Output of a DFT surrogate for real and hypothetical materials

Calculations on P2O5 in C2/c with ML-r2SCAN+rVV10 and r2SCAN yield a summed IR intensity ΣI_IR of 7709 km/mol. Calculations on Rb2PaF6 in P-3m1 with ML-r2SCAN and HSE06 yield a summed IR intensity ΣI_IR of 2002 km/mol. Calculations on SrZnSi2O6 in C2/c with ML-r2SCAN meta-GGA yield a summed IR intensity ΣI_IR of 6957 km/mol. Calculations on Li4HfS4 (lithium hafnium sulfide) in Pnma with ML-r2SCAN and PBEsol+U yield a summed IR intensity ΣI_IR of 3407 km/mol. With ML-r2SCAN+U+rVV10 and HSE06, we obtain for FeSb2S2O4F12 in P-1 a summed IR intensity ΣI_IR of 5244 km/mol. With ML-r2SCAN+rVV10 and r2SCAN, we obtain for DyH14C17SN3O11 in C2/c a summed IR intensity ΣI_IR of 16722 km/mol. With ML-r2SCAN+rVV10 and r2SCAN, we obtain for Cs3TaS4 (cesium tantalum sulfide) in I-43m a summed IR intensity ΣI_IR of 1442 km/mol. Calculations on ZrNCl in R-3m with ML-r2SCAN+rVV10 and r2SCAN yield a summed IR intensity ΣI_IR of 3196 km/mol. Calculations on Ba2HfW5O13 in P312 with ML-r2SCAN meta-GGA yield a summed IR intensity ΣI_IR of 13741 km/mol. Calculations on BaCo3O4 (barium cobalt oxide) in Cmmm with ML-PBEsol+U yield a summed IR intensity ΣI_IR of 4841 km/mol. Calculations on CoRu2S2O4F12 in P-1 with ML-r2SCAN+U+rVV10 and HSE06 yield a summed IR intensity ΣI_IR of 7393 km/mol. With ML-r2SCAN meta-GGA, we obtain for Ba3ZnGeN4 in Pnna a summed IR intensity ΣI_IR of 8879 km/mol. With ML-r2SCAN meta-GGA, we obtain for Y4Ti3O12 (yttrium titanium oxide) in R-3 a summed IR intensity ΣI_IR of 26986 km/mol. With ML-r2SCAN meta-GGA, we obtain for CaLaIn3O7 (calcium lanthanum indium oxide) in Cmm2 a summed IR intensity ΣI_IR of 8534 km/mol. With ML-r2SCAN meta-GGA, we obtain for CuInW2O8 (copper indium tungsten oxide) in C2/c a summed IR intensity ΣI_IR of 12584 km/mol. Calculations on Sr2FeAsS5 in Pnma with ML-r2SCAN+rVV10 and PBEsol+U yield a summed IR intensity ΣI_IR of 2762 km/mol. Calculations on Sr2ScAlS5 (strontium scandium aluminum sulfide) in Cmc21 with ML-r2SCAN meta-GGA yield a summed IR intensity ΣI_IR of 4288 km/mol. Calculations on Sm3MnInS7 (samarium manganese indium sulfide) in P63 with ML-r2SCAN and HSE06 yield a summed IR intensity ΣI_IR of 5539 km/mol. Calculations on BaSrGeSe4 in Pmmm with ML-r2SCAN+rVV10 and r2SCAN yield a summed IR intensity ΣI_IR of 1165 km/mol. Calculations on Sc2NiO4 (scandium nickel oxide) in Cmce with ML-r2SCAN+U and HSE06 yield a summed IR intensity ΣI_IR of 6132 km/mol. With ML-r2SCAN meta-GGA, we obtain for Ca2SnSeF6 in Cc a summed IR intensity ΣI_IR of 3011 km/mol. Calculations on Ni3Fe4(AsO4)6 in P-1 with ML-r2SCAN+U and HSE06 yield a summed IR intensity ΣI_IR of 26550 km/mol. With ML-r2SCAN+rVV10 and r2SCAN, we obtain for In4Si3GeO12 in R-3 a summed IR intensity ΣI_IR of 16839 km/mol. With ML-r2SCAN+rVV10 and PBEsol+U, we obtain for MnN2Se2 in P-1 a summed IR intensity ΣI_IR of 977 km/mol.